Learned estimates of DFT results for known or invented materials

We ran ML-r2SCAN+rVV10 on Ti$_{2}$CCl$_{2}$/ML ZrSe$_{3}$ and found that its unrelaxed work of separation is 0.29 J/m².